Every entry in this file is a machine-learned estimate of what the listed functional would return, not a calculated or measured result. Some random noise has been added.

The table lists the ML-HSE06 stepwise interstitial binding energy for vanadium at an interstitial site bound to a vacancy with three Zn on neighbouring lattice sites in diamond-cubic Ge (Fd-3m) (remark: all defects neutral) as 2.45 eV.
If you need the binding energy (positive if they attract) (between neutral defects) for B on Ge's site next to Ni on Ge's site in diamond-cubic Ge (Fd-3m), ML-HSE06 gives -0.45 eV.
As for diamond-cubic Ge (Fd-3m) containing an extra Cu atom between lattice sites attached to the Te4V cluster, the neutral-interstitial binding energy with ML-HSE06 comes out at about 1.22 eV.
With exchange and correlation described by ML-HSE06, the E_b for neutral defects (> 0 is attractive) for Sc on Si's site next to interstitial Fe in zinc-blende SiGe (F-43m, an ordered alloy) is 1.1 eV.
The total vacancy-dopant binding energy that ML-HSE06 assigns to the In2Ge2V cluster in diamond cubic silicon (Fd-3m, #227) (remark: all defects neutral) is 4.5 eV.
Here the binding energy (positive if they attract) (between neutral defects) for N_i-O_Ge in zinc-blende Si0.5Ge0.5 (alloy with ordered site occupancy) is given by ML-HSE06 as 2.85 eV.
We consider the Co-Na pair (CoGe–NaSi) in zincblende SiGe (chemically ordered alloy), for which the ML-HSE06 binding energy (positive means attraction) for neutral pair from neutral constituents is 1.5 eV.
[ML-HSE06] The binding energy (positive if they attract) (between neutral defects) for Be_Si–Ta_Si in diamond cubic Si is about 1.8 eV.
